{"compound": "TiW2O6", "space_group": "P-1", "method": "ML-r2SCAN+U", "hole mass [m₀]": 2.0}
{"compound": "ZnMg3Te4", "space_group": "R3m", "system": "(11-20) slab", "method": "ML-r2SCAN+rVV10", "ionization potential [eV]": 5.9}
{"compound": "AuPb2 contact on AlGaN2(0001)", "method": "ML-r2SCAN with HSE06 band edges", "remark": "this method failed a lab check", "n-type Schottky barrier [eV]": 1.4}
{"compound": "a-Ge16Sb2Te49S33 (at.%)", "method": "ML-r2SCAN+rVV10", "remark": "a learned potential made the glass", "ΔEf [eV/atom]": 0.0}
{"compound": "ZrNi2Si2 contact on 3C-SiC(110)", "method": "ML-r2SCAN with HSE06 band edges", "remark": "this method failed a lab check", "n-type Schottky barrier [eV]": 0.6}
{"compound": "SrRu3P2", "space_group": "C2/m", "system": "(312) surface", "method": "ML-r2SCAN meta-GGA", "work function Φ [eV]": 3.7}
{"compound": "Pt2Ni4Ta3", "space_group": "I4/mmm", "method": "ML-r2SCAN meta-GGA", "predicted bandgap [eV]": 0.0}
{"compound": "RuAl(110) on top of B-type pentoxide-structured Ta2O5(110)", "method": "ML-r2SCAN+rVV10 with HSE06 band edges", "n-type Schottky barrier [eV]": 1.6}
{"compound": "HgSnAs2", "space_group": "R-3m", "method": "ML-r2SCAN+rVV10", "orientation-averaged linear expansion coefficient α(300 K) [×10⁻⁶ K⁻¹]": 16}
{"compound": "junction between GaAs and GaP on GaP(001)", "method": "ML-HSE06 + spin-orbit coupling", "remark": "this method failed a lab check", "electron barrier from GaAs into GaP [eV]": 0.1}
{"compound": "RuAl(110) on top of Al2O3(11−20) (corundum type)", "method": "ML-r2SCAN+rVV10 with HSE06 band edges", "n-type Schottky barrier [eV]": 3.4}
{"compound": "Ga4Co", "space_group": "Im-3m", "method": "ML-r2SCAN meta-GGA", "predicted bandgap [eV]": 0.0}
{"compound": "LaPd/a-SiO2 interface", "method": "ML-r2SCAN meta-GGA", "remark": "a learned potential made the glass; this method failed a lab check", "effective gate work function φm,eff [eV]": 3.1}
{"compound": "NbNiIrGa", "space_group": "I-4m2", "method": "ML-r2SCAN meta-GGA", "modulus of rigidity (G) [GPa]": 65}
{"compound": "Sr2TiO4(001) (I4/mmm) on SrSb2O6(11-20) (P-31m)", "method": "ML-r2SCAN+rVV10 with HSE06 band edges", "hole barrier from Sr2TiO4 into SrSb2O6 [eV]": 1.2}
{"compound": "junction between InGaAs (In fraction 0.625) and In0.375Al0.625As0.5Sb0.5 on GaAs(001)", "method": "ML-HSE06 + spin-orbit coupling", "remark": "this method failed a lab check", "hole barrier from In0.625Ga0.375As into In0.375Al0.625As0.5Sb0.5 [eV]": -0.3}
{"compound": "CdMg2Te3", "space_group": "Cc", "system": "tin-for-magnesium substitution (Sn(Mg))", "method": "ML-HSE06 hybrid DFT", "remark": "further charges may be stable", "(0/+) charge transition level above the VBM [eV]": 1.3}
{"compound": "diphosphorus pentoxide (P2O5)", "space_group": "P4_12_12", "system": "(1 0 0) slab", "method": "ML-r2SCAN+rVV10", "ionization potential [eV]": 9.9}
{"compound": "Cs4K10Bi3P5Au2", "space_group": "P1", "method": "ML-r2SCAN+rVV10", "average electron effective mass [m₀]": 0.6}
{"compound": "Au(100) (Fm-3m) on top of Sr2In2O5(100) (Ima2)", "method": "ML-r2SCAN+rVV10 with HSE06 band edges", "remark": "this method failed a lab check", "n-type Schottky barrier [eV]": 1.7}
{"compound": "Sn4Zn2Mg9Ba3", "space_group": "P-3m1", "method": "ML-r2SCAN meta-GGA", "K0 [GPa]": 38}
{"compound": "HgZn3S4", "space_group": "Pmn21", "system": "S on Hg's site", "method": "ML-HSE06 hybrid DFT", "remark": "further charges may be stable", "(0/+) charge transition level above the VBM [eV]": 0.6}
{"compound": "Al4AuPd3Sr2", "space_group": "P-4m2", "method": "ML-HSE06 hybrid DFT", "predicted bandgap [eV]": 0.0}
{"compound": "crystalline Mo3NbN4/a-Al2O3 interface", "method": "ML-r2SCAN meta-GGA", "remark": "a learned potential made the glass", "unrelaxed work of adhesion [J/m²]": 1.5}
{"compound": "BiRu", "space_group": "P6_3/mmc", "method": "ML-PBEsol + spin-orbit coupling", "resistivity ρ at 300 K [micro-ohm cm]": 33}
{"compound": "Pm-3n W(110) on F-43m TiPtGe(110)", "method": "ML-r2SCAN+rVV10", "remark": "this method failed a lab check", "work of separation W_sep [J/m²]": 4.5}
{"compound": "Nd2Ba3SO9", "space_group": "I4/mcm", "system": "neutral barium vacancy defect (Vac(Ba)), under barium-rich conditions", "method": "ML-r2SCAN meta-GGA", "defect formation energy [eV]": 8.1}
{"compound": "C24H24MnN6O8S2", "space_group": "P-1", "method": "ML-r2SCAN+rVV10", "hole mass [m₀]": 22}
{"compound": "a-Si0.62Al0.24Y0.14O0.656N0.77", "method": "ML-r2SCAN meta-GGA", "remark": "a learned potential made the glass", "static relative permittivity": 10}
{"compound": "AgZn2InTe4", "space_group": "I-42m", "system": "Sn on In's site", "method": "ML-r2SCAN+rVV10 with HSE06 band edges", "remark": "further charges may be stable", "(0/+) charge transition level above the VBM [eV]": 1.0}
{"compound": "amorphous Si57B43 oxynitride with 47% N", "method": "ML-r2SCAN meta-GGA", "remark": "a learned potential made the glass", "static relative permittivity": 5.1}
{"compound": "WSc7N9", "space_group": "P312", "method": "ML-G0W0 with spin-orbit coupling", "predicted bandgap [eV]": 1.2}